Predictions of a model fitted to DFT for known or invented materials (not simulated directly)

At the ML-r2SCAN level, Y<sub>2</sub>RuSn<sub>6</sub> intermetallic in Pm, #6 shows a spectral position of the reflectivity minimum of 493 nm.